Predictions of a model fitted to DFT (not calculations).

According to ML-hybrid DFT (HSE06), Cr2WO8 (Cm) has an estimated band gap Eg of 2.41 eV.

According to ML-DFT (r2SCAN), Sc5Rh4Al (P4/mmm) has an elastic shear modulus of 55 GPa.

According to ML-r2SCAN+rVV10 with HSE06 band edges, the point defect Mn(Cd) in Ca3CdSe4 (Pm-3m) (at the allowed chemical potentials that minimize its formation energy) (remark: further charges may be stable) has a formation energy with the Fermi level at midgap of -0.17 eV.

According to ML-DFT (r2SCAN), the (130) surface of SmCuY2O8 (Cmc21) has a specific surface energy of 0.86 J/m2.